# Properties predicted by machine learning for possibly hypothetical materials (not calculations)

When CoO$_{9}$V$_{3}$ [#15] is calculated with ML-r²SCAN shifted to the HSE06 gap, the refractive index at 589 nm is 2.30. When MgZn2Te3 [Cc] is calculated with ML-r²SCAN+rVV10, the vibrational free energy (100 K) is 18.8 meV/atom.